Approximate values from a learned model for materials that may not exist (not first-principles results)

When Mg at the Al position (Mg(Al)) in ordered Ga₀.₂₅Al₀.₇₅N (space group Pm, No. 6) is calculated with ML-r2SCAN with HSE06 band edges (remark: further charges may be stable), the transition level above valence band (0/-1) is 0.8 eV.